Surrogate-model predictions

Calculations on As substituting for Al immediately neighbouring an empty N lattice site in wurtzite AlN with ML-HSE06 (remark: shallow levels aren't counted) yield a E_C − ε(-2/-3) of 0.21 eV.
With surrogate HSE06, we obtain for a complex of a rhenium atom occupying a hafnium site and a S_O substitution in HfO2 (space group Pca21) (remark: shallow levels aren't counted) a +1/0 level below the conduction band minimum of 2.26 eV.
Calculations on the Be-on-Ge substitution directly beside an empty Ge lattice site in rutile GeO2 with surrogate HSE06 (remark: shallow levels aren't counted) yield a E_C − ε(0/-1) of 2.43 eV.
With ML-predicted HSE06, we obtain for the Ag_Ga-Ba_Ga complex in InGaZnO4 (space group P2/m) (an ordered alloy) (remark: shallow levels aren't counted) a charge transition level (0/-1) below the conduction band minimum of 1.87 eV.
Calculations on a complex of a lithium atom occupying a scandium site and sulfur substituting for oxygen in C-type Sc2O3 with ML-HSE06 (remark: shallow levels aren't counted) yield a transition level below conduction band (+2/0) of 3.56 eV.
With surrogate HSE06, we obtain for Fe substituting for Al paired with a Cu interstitial in α-Al2O3 (remark: shallow levels aren't counted) an energy of the +2/+1 transition below the conduction band bottom of 5.48 eV.
With surrogate HSE06, we obtain for an antimony atom occupying a zirconium site beside lanthanum on the zirconium site in m-ZrO2 (remark: shallow levels aren't counted) a distance of the 0/-2 level below the conduction band of 1.43 eV.